Estimates, from a fitted model

Columns: ML-estimated hardness H [gigapascals]; ML-estimated formation energy [eV/atom]; ML-estimated melting point [kelvin]; ML-estimated atomic volume Ω [Å^3]
Cr3N2: 16, -0.52, 2000, 9.32
Ge0.1Sn0.9Nd2S4: 2.6, -1.78, 1500, 23.4
Ag3BaGaS4: 1.7, -0.88, 1300, 22.9
BiMo: 2.7, 0.19, 1400, 21.9
C0.94Cr0.1Ta0.9: 27, -0.68, 3500, 10.95
Zr0.87Y0.13O1.926: 15, -3.78, 2300, 11.75
GdAlPt4: 5.8, -1.00, 2000, 16.92
K0.98Sr0.02NO3 (No. 167): 0.39, -1.05, 610, 15.87
LaSi3Ni: 7.0, -0.69, 1700, 17.35
Ta0.74W0.26O: 15, -1.99, 2300, 12.02
HfTaZr: 3.0, -0.07, 2100, 21.2
Ge0.04TePb0.96: 0.38, -0.35, 1200, 33.0
CoO11PdTm6: 10, -3.32, 2100, 12.66
Co0.96Fe0.015Ni0.029Sb0.96Bi0.04S0.996: 9, -0.42, 1300, 17.12
Ho2N: 4.3, -1.28, 2200, 19.80
FeMnPdZn: 3.3, -0.24, 1300, 13.88